ML estimates for materials that may not exist (not first-principles results).

With ML-r2SCAN, we obtain for the MnTa–HfO2 interface (remark: a learned potential made the glass; this method failed a lab check) a WF_eff of 3.82 eV.
With ML-r2SCAN, we obtain for the Pt3Ru–Al2O3 interface, with 7 O/nm² at the interface (remark: a learned potential made the glass; this method failed a lab check) a WF_eff of 6.49 eV.
With ML-r2SCAN, we obtain for the largely disordered HfNi–ZrO2 interface (remark: a learned potential made the glass; this method failed a lab check) a WF_eff of 3.63 eV.
Calculations on LuMo on amorphous ZrO2 with 7 O/nm² between them with ML-r2SCAN (remark: a learned potential made the glass; this method failed a lab check) yield a WF_eff of 3.51 eV.